Machine-learning estimates for materials that may not exist (not simulated directly)

Compound	Space group	Method	AU
La5Y5TiNbV	Pmmm	ML-DFT-r2SCAN	0.81
Pt2Rh	Fd-3m	ML-DFT-r2SCAN	0.139